compound & symmetry & system & theory & remark & result \\
\hline
strontium bismuth vanadium oxide (Sr$_{2}$BiV$_{3}$O$_{11}$) & P$\bar{1}$ & $\mathrm{Si_{V}}$ defect & ML-r²SCAN with HSE06 band edges & further charges may be stable & acceptor level (0/-) above E$_{v}$ 1.17 eV \\
Ba-Pd compound Ba$_{5}$Pd$_{6}$ & Cmmm & (151) surface plane & ML-r²SCAN & - & surface energy 0.57 J m⁻² \\
H$_{10}$C$_{14}$ClO$_{4}$F & P2$_{1}$/c & - & ML-r²SCAN+rVV10 & - & hole effective mass m$_{h}$* 8.2 m₀ \\
amorphous SiO$_{2}$–HfO$_{2}$ (75 mol% SiO$_{2}$, 25 mol% HfO$_{2}$) & - & - & ML-r²SCAN+rVV10 & a learned potential made the glass & energy of formation -3.12 eV atom⁻¹ \\
GdSn$_{2}$SbV$_{8}$O$_{28}$ & P2$_{1}$/c & - & ML-r²SCAN & - & modulus of rigidity 28.4 GPa \\
Y-Mg-Pd compound YMgPd & Pnma & (102) surface plane & ML-r²SCAN & - & electron work function 3.28 eV \\
interface of β-Ga$_{2}$O$_{3}$ with β-Ga$_{1.75}$Al$_{0.25}$O$_{3}$, (001) orientation, at the in-plane lattice constant of β-Al$_{0.75}$In$_{0.25}$GaO$_{3}$ & - & - & an ML model of a dielectric-dependent hybrid + SOC & this method failed a lab check & conduction band step from β-Ga$_{2}$O$_{3}$ to β-Al$_{0.25}$Ga$_{1.75}$O$_{3}$ 0.19 eV \\
bismuth nickel selenide (BiNiSe) & P2$_{1}$3 & - & ML-r²SCAN+rVV10 & - & bulk modulus B$_{0}$ 94 GPa \\
PoO$_{2}$ & Fm$\bar{3}$m & $\mathrm{Nb_{Po}}$ defect & ML-HSE06 & further charges may be stable & donor level (+/0) above E$_{v}$ 2.57 eV \\
WRh$_{3}$/GaN(10$\bar{1}$0) metal-semiconductor junction & - & - & ML-r²SCAN with HSE06 band edges & this method failed a lab check & n-type SBH 1.29 eV \\
Cs$_{2}$BrSO$_{4}$F$_{3}$ & P$\bar{1}$ & - & ML-r²SCAN & - & electron effective mass 6.9 m₀ \\
TlCrAg$_{4}$As$_{2}$S$_{8}$ & C2 & - & ML-r²SCAN+rVV10 & - & hole effective mass m$_{h}$* 1.27 m₀ \\
Ta-Pt-Ni compound Ta$_{3}$Pt$_{2}$Ni$_{4}$ & P4/mmm & - & ML-r²SCAN & - & modulus of rigidity 81 GPa \\
Ba$_{4}$Sb$_{2}$Te & I$\bar{4}$2d & at a temperature of 300 K & ML-r²SCAN & - & lattice contribution to thermal conductivity in the isotopically pure limit 1.11 W m⁻¹ K⁻¹ \\
AlGaB$_{2}$As$_{3}$P & I$\bar{4}$ & - & ML-r²SCAN & - & ε$_{inf}$ 10.1 \\
Sr3Ag2Ga7 & R-3m & (0001) surface & ML-r²SCAN & - & electron work function 2.51 eV \\
CsSeS4 & P-1 & - & ML-HSE06 & - & predicted band gap 2.37 eV \\
MgTiGeO5 & Pccn & Li on Mg's site & ML-r²SCAN with HSE06 band edges & further charges may be stable & acceptor level (0/-) above E$_{v}$ 1.37 eV \\
Zr-Cu-Y compound Zr$_{5}$CuY$_{3}$ & P6$_{3}$/mcm & (0001) surface plane & ML-RPBE & - & E$_{ads}$(O) from RPBE -3.23 eV \\
amorphous Ge24Se40Te18Sb18 & - & - & ML-r²SCAN with HSE06's shift & a learned potential made the glass; this method failed a lab check & predicted Tauc optical gap 1.01 eV \\
niobium iron germanide (NbFeGe) & Amm2 & (100) surface plane & ML-r²SCAN+rVV10 & - & electron work function 4.08 eV \\
amorphous Zr36Ba35Ti19Si10 oxide & - & - & ML-r²SCAN & a learned potential made the glass & static k value 16.1 \\
ZrC(100)/1L-SnS$_{2}$ contact & - & - & ML-r²SCAN+rVV10 & - & unrelaxed work of separation W$_{sep}$ 0.92 J m⁻² \\
beryllium chloride (BeCl$_{2}$) & Ibam & $\mathrm{S_{Cl}}$ defect & ML-r²SCAN+rVV10 with HSE06 band edges & further charges may be stable & donor level (+/0) above E$_{v}$ 1.32 eV \\